Tc3Sb gate electrode on a-HfO2 | ML-DFT-r2SCAN (remark: a learned potential made the glass) | unrelaxed W_sep: 0.62 J m⁻²
LaCuOS (lanthanum copper oxysulfide) (P4/nmm), zirconium-for-lanthanum substitution (Zr_La) | ML-DD-RSH-CAM (remark: further charges may be stable) | (+/0) defect level above the top of the valence band: 2.13 eV
RbBr·H2O(201) (Pmma) | ML-DFT-r2SCAN | valence band maximum below the vacuum level: 5.96 eV
Ni2Zn6Mg3O11 (P-3m1) | ML-DFT-r2SCAN | predicted band-gap energy: 1.89 eV
Be2SO (I-42d), O vacancy, in the growth that favours it most | ML-r²SCAN with HSE06 band edges (remark: further charges may be stable) | formation energy ΔE_f with the Fermi level at the center of the bandgap: 1.89 eV
monolayer WSi2N4 on Nb2CS2 | ML-r²SCAN+rVV10 with HSE06 band edges (remark: this method failed a lab check) | n-type SBH: 2.37 eV
amorphous CoZrSr (atomic ratio Co:Zr:Sr = 71:16:13) | ML-DFT-r2SCAN (remark: a learned potential made the glass; the modulus is about 15% above a fully relaxed glass's) | E-modulus: 77 GPa
La3SbO7 (P-1), neutral lanthanum vacancy (V_La), La-rich conditions | ML-DFT-r2SCAN | formation enthalpy: 12.68 eV